Estimated by a model fitted to DFT

At the ML-r2SCAN+rVV10 level, the Ti5Si4 (101)/LaZn5 (11-21) interface shows a work of separation of 2.77 J/m².
At the ML-r2SCAN+rVV10 level, the Na (110)/ZnSb2O6 (100) interface (remark: this method failed a lab check: work of separation) shows a work of separation of 2.15 J/m².